Estimates for ideal, clean interfaces

## Al3Sc(111) on CaWO4(112) (scheelite structure)
estimated r2SCAN+rVV10 results
remark: this method failed a lab check: a work of adhesion's change between two substrates
ideal work of separation: 0.87 J/m2

## NbGa3(112) on top of Dy(10-11)
estimated r2SCAN+rVV10 results
ideal work of separation: 2.72 J/m2

## Fm-3m LaS(100) on Pnma NiSi(011)
estimated r2SCAN+rVV10 results
ideal work of separation: 1.88 J/m2

## Dy2O3(110) on top of Rb2Te(110)
estimated r2SCAN+rVV10 results
ideal work of separation: 0.58 J/m2

## LaPb3(110) on top of LaYO3(100)
estimated r2SCAN+rVV10 results
remark: this method failed a lab check: work of separation
ideal work of separation: 1.09 J/m2

## La(111) on VSi2(0001) (C40 structure)
estimated r2SCAN+rVV10 results
remark: this method has passed no lab check, and failed one on pairs that react
ideal work of separation: 2.77 J/m2

## Au(111)/La-terminated X1 oxyorthosilicate-structured La2SiO5(010) interface
estimated r2SCAN+rVV10 results
remark: this method failed a lab check: a work of adhesion's change between two substrates
ideal work of separation: 0.88 J/m2

## MoSi2(101) on top of V(110)
estimated r2SCAN+rVV10 results
ideal work of separation: 4.68 J/m2

## Fd-3m YRh2(111) on Pm-3m ZrRh3(111)
estimated r2SCAN+rVV10 results
ideal work of separation: 4.01 J/m2

## Ni(111)/MoSi-terminated A15-structured Mo3Si(001) interface
estimated r2SCAN+rVV10 results
remark: this method has passed no lab check, and failed one on pairs that react
ideal work of separation: 4.62 J/m2

## Mo2N(100) on top of Ni3B(010)
estimated r2SCAN+rVV10 results
ideal work of separation: 4.18 J/m2

## Al(111)/FeB-structured HfSi(111) interface
estimated r2SCAN+rVV10 results
remark: this method has passed no lab check, and failed one on pairs that react
ideal work of separation: 2.25 J/m2

## In(001) on top of NdPt2(110)
estimated r2SCAN+rVV10 results
ideal work of separation: 2.48 J/m2

## CrSb(0001) on top of NiSi(001)
estimated r2SCAN+rVV10 results
ideal work of separation: 2.35 J/m2

## P63/mmc Ti(10-10) on C2/m NbSb2(20-1)
estimated r2SCAN+rVV10 results
ideal work of separation: 3.31 J/m2

## P6/mmm TaB2(10-11) on Fddd Ag2SeO4(011)
estimated r2SCAN+rVV10 results
remark: this method failed a lab check: work of separation
ideal work of separation: 1.36 J/m2